amorphous Ge8Ga15Te56Se21 | ML-r²SCAN+D3 (remark: a learned potential made the glass) | ΔEf: -0.13 eV per atom
amorphous (SiO₂)₀.₇₀₁(La₂O₃)₀.₂₄₇(Y₂O₃)₀.₀₅₂ | ML-DFT (r2SCAN) (remark: a learned potential made the glass) | ΔEf: -3.34 eV per atom
amorphous Ga₆Sb₈Se₈₆ (at.%) | ML-r²SCAN+D3 (remark: a learned potential made the glass) | ΔEf: -0.04 eV per atom
amorphous Al₅Sb₁₃Se₇₄S₈ (at.%) | ML-r²SCAN+D3 (remark: a learned potential made the glass) | ΔEf: -0.06 eV per atom
amorphous (Ta₂O₅)₀.₆₁₅(Al₂O₃)₀.₂₂(SiO₂)₀.₁₆₅ | ML-DFT (r2SCAN) (remark: a learned potential made the glass) | ΔEf: -2.95 eV per atom
amorphous Si₀.₇₃Ta₀.₂₇O₁.₈₀₁N₀.₂₂₃ | ML-DFT (r2SCAN) (remark: a learned potential made the glass) | ΔEf: -2.66 eV per atom
Ga₉₃Ge₇ glass (at.%) | ML-r²SCAN+D3 (remark: a learned potential made the glass) | ΔEf: -0.60 eV per atom
amorphous As₃₆Sb₃₇Se₁₄S₁₃ (at.%) | ML-r²SCAN+D3 (remark: a learned potential made the glass) | ΔEf: -0.01 eV per atom
amorphous Ge₄₈As₆Sb₂₀Se₂₆ (at.%) | ML-r²SCAN+D3 (remark: a learned potential made the glass) | ΔEf: -0.02 eV per atom
amorphous Ga61Ta24La15 oxide | ML-DFT (r2SCAN) (remark: a learned potential made the glass) | ΔEf: -2.69 eV per atom
amorphous (SiO₂)₀.₆₈₄(Al₂O₃)₀.₁₈₄(Ta₂O₅)₀.₁₃₂ | ML-DFT (r2SCAN) (remark: a learned potential made the glass) | ΔEf: -2.96 eV per atom
amorphous Sr₀.₅₆Si₀.₄₄O₀.₉₆N₀.₃₂ | ML-DFT (r2SCAN) (remark: a learned potential made the glass) | ΔEf: -2.66 eV per atom